Surrogate-model predictions

ML-estimated r2SCAN+rVV10 gives TiN(001) on Pd2Si(10−11) (Fe2P structure) (remark: this method has passed no lab check, and failed one on pairs that react) a work of separation of 1.59 J/m^2.

ML-estimated r2SCAN+rVV10 predicts that Pd(100) [Fm$\bar{3}$m] deposited on Zr$_3$Te(110) [I$\bar{4}$] has a work of separation of 5.23 J/m^2.

ML-estimated r2SCAN+rVV10 gives Y$_2$Ge$_2$O$_7$(100) [P4$_3$2$_1$2] deposited on ZnAl$_2$S$_4$(111) [Fd$\bar{3}$m] a work of separation of 1.52 J/m^2.

ML-estimated r2SCAN+rVV10 predicts that Zn(0001) on Al-ended V2AlC(0001) (211 MAX structure) (remark: this method has passed no lab check, and failed one on pairs that react) has a work of separation of 1.7 J/m^2.

ML-estimated r2SCAN+rVV10 predicts that MgPd(111) [Pm$\bar{3}$m] deposited on TaN(100) [Fm$\bar{3}$m] has a work of separation of 2.03 J/m^2.

ML-estimated r2SCAN+rVV10 gives MnAl(001) [P4/mmm] deposited on ZnAl$_2$Se$_4$(100) [I$\bar{4}$] (remark: this method failed a lab check: work of separation) a work of separation of 1.29 J/m^2.

ML-estimated r2SCAN+rVV10 gives Ag(111) [Fm$\bar{3}$m] deposited on MoC(10$\bar{1}$1) [P$\bar{6}$m2] a work of separation of 2.42 J/m^2.

ML-estimated r2SCAN+rVV10 predicts that C2/m Ti8Se3(001) on Fm-3m PrH2(110) has a work of separation of 1.73 J/m^2.